Estimates, from a fitted model

# ML-estimated work function [electron-volts]; ML-estimated enthalpy of formation [eV/at.]; ML-estimated coefficient of thermal expansion [10⁻⁶/K]; ML-estimated total thermal conductivity [W/(m K)]; ML-estimated volume per atom [Å³]
CuPbO<sub>2</sub> (#166) is 5.16 -0.9 13 3.1 14.89
La<sub>0.34</sub>Ca<sub>0.66</sub>B<sub>6</sub> is 2.63 -0.45 5.3 30 9.92
KB<sub>15</sub> is 3.43 -0.12 8 57 8.49
Bi<sub>2</sub>Te<sub>1.2</sub>Se<sub>0.8</sub>S is 5.13 -0.26 15 0.68 29.7
MgBaSF is 3.03 -2.7 18 8.0 21.0
CaO<sub>2</sub> is 4.23 -2.3 17 5.5 12.15
AgScEuSe<sub>3</sub> is 4.33 -1.6 14 0.9 23.6
ZrS<sub>0.29</sub>Se<sub>1.71</sub> is 5.31 -1.5 14 4.3 24.7